Estimates, from a fitted model

Table. ML-estimated characteristic Debye temperature [K].
Lu$_2$InFe$_2$: 253
EuGeRu: 229
SrLi$_2$Mg$_2$Ge$_2$: 369
ScLuSb: 260
VSn0.275Fe0.825Sb (F-43m): 308
FeGe$_3$: 381
LiCdPdF7: 298
ErFeBC: 441
MnNbB: 623
MnRhP$_3$: 497
CaCuSn (P4/nmm): 290
CoSiRh: 406
Ga$_{0.9}$Hg$_{0.1}$Sb$_{0.89}$Te$_{0.11}$: 238
CuPt$_2$Pb: 180
K(NbSe)$_2$: 234
SrPtF: 261